ML-r2SCAN+rVV10 with HSE06 band edges predicts that a substitutional Li impurity at the Zn site in ordered Hg0.25Zn0.75Te (space group Pmn21) (remark: further charges may be stable) has a (0/-1) thermodynamic transition level above the valence band edge of 0.04 eV.

ML-r2SCAN with HSE06 band edges predicts that a substitutional Sn impurity at the Ga site in Ga2SiSe (space group I-42d) (remark: further charges may be stable) has a (0/-1) thermodynamic transition level above the valence band edge of 1.54 eV.

ML-DFT-HSE06 gives a substitutional K impurity at the Ba site in ZrBa3O5 (space group P63/mmc) (remark: further charges may be stable) a (0/-1) thermodynamic transition level above the valence band edge of 0.40 eV.

ML-DFT-HSE06 predicts that a substitutional Pd impurity at the Al site in Al2TeSe2 (space group I41md) (remark: further charges may be stable) has a (0/-1) thermodynamic transition level above the valence band edge of 0.98 eV.

ML-DFT-HSE06 predicts that a substitutional Ge impurity at the P site in CaSiP2 (space group P41212) (remark: further charges may be stable) has a (0/-1) thermodynamic transition level above the valence band edge of 0.81 eV.

ML-DFT-HSE06 gives Nd on Te's site in K2TeO3 (space group P-3) (remark: further charges may be stable; 4f levels left out) a (0/-1) thermodynamic transition level above the valence band edge of 2.84 eV.

ML-r2SCAN with HSE06 band edges predicts that a substitutional Ni impurity at the Cu site in AlCu2BS4 (space group I-4) (remark: further charges may be stable) has a (0/-1) thermodynamic transition level above the valence band edge of 2.38 eV.

ML-DD-RSH-CAM predicts that a substitutional Al impurity at the Si site in SiO2 (space group I-42d) (remark: further charges may be stable) has a (0/-1) thermodynamic transition level above the valence band edge of 4.12 eV.